Surrogate-model predictions

When rhombohedral CaCN2(01-12) on tetragonal Ba2HfS4(001) is calculated with ML-predicted r²SCAN+rVV10, the W_sep is 0.48 J/m².